Machine-learning estimates, not calculations

## film of orthorhombic AlGaN2(100) [wurtzite (11-20)] on trigonal Rb2PtC2(10-10)
surrogate r2SCAN+rVV10 results
separation work: 0.53 J/m^2

## film of pyrochlore Bi2Ru2O7(111) on rhombohedral PdCoO2(0001)
surrogate r2SCAN+rVV10 results
separation work: 3.06 J/m^2

## film of L12 VIr3(100) on cubic LaZn(111)
surrogate r2SCAN+rVV10 results
separation work: 3.9 J/m^2

## film of cubic TiPtGe(110) on rhombohedral RbErS2(10-14)
surrogate r2SCAN+rVV10 results
separation work: 1.18 J/m^2

## film of trigonal BeF2(10-10) on zircon-type ZrSiO4(110)
surrogate r2SCAN+rVV10 results
separation work: 1.66 J/m^2

## R-3m PtCoO2(0001) on Fm-3m PbSe(111)
surrogate r2SCAN+rVV10 results
remark: this method failed a lab check: work of separation
separation work: 2.5 J/m^2

## film of cubic SrMg(110) on B2 YAg(100)
surrogate r2SCAN+rVV10 results
separation work: 1.7 J/m^2

## film of L21 Co2FeAl(111) on orthorhombic YSi(111)
surrogate r2SCAN+rVV10 results
separation work: 3.48 J/m^2

## Al(001) deposited on MgB-terminated MgB2(10−14)
surrogate r2SCAN+rVV10 results
remark: this method has passed no lab check, and failed one on pairs that react
ideal work of separation (W_sep): 1.97 J/m^2

## film of hexagonal MoC(10-10) on bcc W(110)
surrogate r2SCAN+rVV10 results
separation work: 6.15 J/m^2

## film of orthorhombic TiGe2(111) on rhombohedral Ba3Nb2O8(01-12)
surrogate r2SCAN+rVV10 results
remark: this method failed a lab check: work of separation
separation work: 0.72 J/m^2

## P-3m1 TiTe2(0001) on Fm-3m PbS(111)
surrogate r2SCAN+rVV10 results
remark: this method failed a lab check: work of separation
separation work: 0.28 J/m^2